## BaZr₆MnCoBi₃As₅ [I4̄m2]
ML-HSE06+D3 results
estimated electronic band gap: 0.00 eV

## GdTa₃O₉ [C2/m]
ML-r2SCAN results
G: 102 GPa